Rough figures, taken from calculations and perturbed at random

Si, carbon at an interstitial site paired with substitutional aluminum by approximate HSE06 hybrid DFT (remark: Al_Si–C_i can rearrange into a lower defect) → binding energy Eb for (Al_Si-C_i)[0] formed from Al_Si[−] + C_i[+] (> 0 is attractive) 1.38 eV
hexagonal BN, magnesium substitutional on boron paired with a carbon substitutional on boron by approximate HSE06 hybrid DFT → binding energy Eb for neutral defects (> 0 is attractive) 3.46 eV
Si2N2O (space group Cmc21, orthorhombic), oxygen-on-nitrogen antisite paired with a fluorine substitutional on oxygen by approximate HSE06 hybrid DFT (remark: some electrons of O_N(-3) may be the host's own) → binding energy Eb for EF at the CBM (> 0 is attractive) -0.1 eV
zinc-blende GaSb (space group F-43m), Si on Sb's site next to a vacancy of Sb by approximate HSE06 hybrid DFT (remark: Si_Sb–v_Sb can rearrange into a lower defect; v_Sb can rearrange into a lower defect) → binding energy Eb for EF at the VBM (> 0 is attractive) 0.56 eV
cassiterite (SnO2), indium substitutional on tin paired with an indium substitutional on tin by approximate HSE06 hybrid DFT → binding energy Eb for (In_Sn-In_Sn)[0] formed from In_Sn[0] + In_Sn[0] (> 0 is attractive) 0.33 eV
HfSiO4 (space group I41/amd), F on O's site next to N on O's site by approximate HSE06 hybrid DFT (remark: F_O–N_O(+5) may not be converged; the host may rearrange around F_O–N_O(+5); N_O(+5) may not be converged; the host may rearrange around N_O(+5)) → binding energy Eb for EF at the VBM (> 0 is attractive) -2.62 eV
4H-SiC, vacant silicon site paired with a phosphorus substitutional on silicon by approximate HSE06 hybrid DFT (remark: P_Si–v_Si can rearrange into a lower defect; v_Si(-4) may not be converged; v_Si can rearrange into a lower defect) → binding energy Eb for EF at the CBM (> 0 is attractive) 2.09 eV
GaN, tin substitutional on gallium paired with a cadmium substitutional on gallium by approximate HSE06 hybrid DFT → binding energy Eb for neutral defects (> 0 is attractive) 3.78 eV
wurtzite AlN (space group P63mc), Be on Al's site next to Li on Al's site by approximate HSE06 hybrid DFT → binding energy Eb for (Be_Al-Li_Al)[2−] formed from Be_Al[−] + Li_Al[−] (> 0 is attractive) -0.3 eV
monoclinic HfO2 (space group P21/c, monoclinic), magnesium substitutional on hafnium paired with a magnesium substitutional on hafnium by approximate HSE06 hybrid DFT (remark: Mg_Hf–Mg_Hf(-4) may not be converged) → binding energy Eb for (Mg_Hf-Mg_Hf)[4−] formed from Mg_Hf[2−] + Mg_Hf[2−] (> 0 is attractive) -0.91 eV
β-Si3N4 (space group P63/m), P on Si's site next to Ti on Si's site by approximate HSE06 hybrid DFT (remark: some electrons of P_Si–Ti_Si(-4) may be the host's own; P_Si–Ti_Si(-4) may not be converged; some electrons of P_Si(-3) may be the host's own) → binding energy Eb for (P_Si-Ti_Si)[4−] formed from P_Si[3−] + Ti_Si[−] (> 0 is attractive) -1.15 eV
InP, hydrogen at an interstitial site paired with a carbon substitutional on phosphorus by approximate HSE06 hybrid DFT → binding energy Eb for neutral defects (> 0 is attractive) 2.71 eV
ZrSiO4 (space group I41/amd, tetragonal), lanthanum substitutional on zirconium paired with a lanthanum substitutional on zirconium by approximate HSE06 hybrid DFT → binding energy Eb for (La_Zr-La_Zr)[2−] formed from La_Zr[−] + La_Zr[−] (> 0 is attractive) -0.5 eV
quartz (SiO2) (space group P3221, trigonal), tin substitutional on silicon paired with a nitrogen substitutional on oxygen by approximate HSE06 hybrid DFT → binding energy Eb for (N_O-Sn_Si)[−] formed from N_O[−] + Sn_Si[0] (> 0 is attractive) 0.14 eV
GaP, vacant phosphorus site paired with a tellurium substitutional on phosphorus by approximate HSE06 hybrid DFT (remark: Te_P–v_P can rearrange into a lower defect; v_P can rearrange into a lower defect) → binding energy Eb for neutral defects (> 0 is attractive) 2.17 eV
monoclinic ZrO2 (space group P21/c, monoclinic), nitrogen substitutional on oxygen paired with a lanthanum substitutional on zirconium by approximate HSE06 hybrid DFT → binding energy Eb for (La_Zr-N_O)[+] formed from La_Zr[−] + N_O[2+] (> 0 is attractive) 0.64 eV